Surrogate-model predictions

formula & functional & remark & work of separation W$_{sep}$ [J/m^2] \\
\hline
interface between Li(110) and MgB$_{2}$(10$\bar{1}$1) & ML-predicted r²SCAN+rVV10 & this method has passed no lab check, and failed one on pairs that react & 1.83 \\
R-3m Bi2Te2S(0001) on P-3m1 CaCd2As2(0001) & ML-predicted r²SCAN+rVV10 & - & 0.5 \\